ML-HSE06 hybrid DFT predicts that monoclinic Hf(CO₃)₂ [P2₁/c] has a predicted bandgap energy of 5.55 eV.
ML-r2SCAN meta-GGA predicts that orthorhombic GeAs₂Te₅ [Pnma] has a plasma frequency ωp of 1.19 eV.
an ML model of the study of a defect (r2SCAN, against HSE06's band edges, with one trapped carrier's self-interaction removed) gives a F_S center in orthorhombic Na₂S₃ [Pnma] (remark: further charges may be stable) a defect formation energy (DFE) with EF at the center of the band gap, under defect-favoring growth conditions of 1.00 eV.
ML-r2SCAN+rVV10 with HSE06 band edges predicts that Mo(111)/single-layer WSe₂ (remark: this method failed a lab check) has a Schottky barrier Φn of 0.68 eV.
ML-r2SCAN meta-GGA predicts that tetragonal SrLa₂Cu₃Ag₄Ru [P4̄m2] has a predicted bandgap energy of 0.00 eV.
ML-HSE06+SOC gives Al0.75Ga0.25As/Al0.9375Ga0.0625As on GaAs(110) (remark: this method failed a lab check) a ΔEc (Al₀.₉₃₇₅Ga₀.₀₆₂₅As relative to Al₀.₇₅Ga₀.₂₅As) of -0.11 eV.
ML-r2SCAN with HSE06 band edges predicts that RuAl on InAlAs2(001) (remark: this method failed a lab check) has a Schottky barrier Φn of 0.65 eV.
ML-r2SCAN meta-GGA gives sulfur dissolved at low concentration in tetragonal Sn [I4₁/amd] an enthalpy of solution from the pure element of 0.02 eV.